ML estimates for possibly hypothetical materials (not first-principles results):

ML-r2SCAN with HSE06 band edges run on LuSi/InAs(110) Schottky contact (remark: this method failed a lab check) finished: φBn = -0.54 eV
ML-r2SCAN run on K in Ta at 500 K finished: Gibbs energy of GB segregation = -1.78 eV
ML-r2SCAN+rVV10 with HSE06 band edges run on Fm-3m PbTe(100) on R-3c LaAlO3(0001) finished: VBO (PbTe relative to LaAlO3) = 3.00 eV
ML-HSE06 on a learned potential's paths run on orthorhombic perovskite SZO (Pnma), strontium vacancy hopping, ion charge: 2, path: the easiest finished: activation energy for migration = 3.26 eV